Source of all values: a machine-learned model estimating the named method's output, not calculations or measurements. Some random noise has been added.

Using ML-predicted HSE06, we find that the pair binding energy for the first-neighbour pair formed by the Co_i defect and one Fe atom in place of a host La atom in LaAlO3 (R-3c) (remark: all defects neutral) is about 2.3 eV.
The relaxed work of adhesion that ML-predicted r2SCAN assigns to β-YF3-type YF3(010) coated with Nb(110), with N at 4.8 atoms per nm² at the boundary (remark: not checked against measurements) is 0.5 J/m2.
Within ML-predicted r2SCAN, the segregation energy (minimum dopant energy over interface sites minus its energy within the semiconductor) for Sn at a site normally held by Si at the junction of ScNiSi and Si(001) (remark: an idealized interface) comes to -0.33 eV.
Result for Al(001) on C49-type HfSi2(111) with 3.9e14 C atoms per square centimetre where the two meet (remark: not checked against measurements), ML-predicted r2SCAN level, relaxed work of separation (impurity left on the energetically preferred surface): 1.7 J/m².
The ML-predicted HSE06 result for the neutral binding energy (referenced to the two isolated neutral defects, positive if pairing is favoured) of the Sb_S substitutional defect as a nearest neighbour of La on the W sublattice in bulk 2H-WS2 is 0.1 eV.
The ML-predicted HSE06 value of the pair stabilization energy (energy saved by combining two neutral defects into a neutral complex) for SiGe containing the Sc-on-Ge substitution and Fe occupying one Ge site as nearest neighbours is 1.2 eV.
We report the ML-predicted r2SCAN+rVV10 separation energy per unit area (after relaxation, impurity kept on the side that minimizes the energy) for the interface between NiAl(110) and VSi-ended A15-type V3Si(001) containing 9.2 atoms/nm² of B (remark: this method has passed no lab check, and failed one on pairs that react) as 3.7 J/m2.
We report the ML-predicted r2SCAN segregation energy (best interface site versus semiconductor bulk, negative values favour pile-up) for the Te-on-Si substitution at the plane of contact between HfRh (relaxed from COD 1522742) and Si(111) (remark: an idealized interface) as about -1.7 eV.
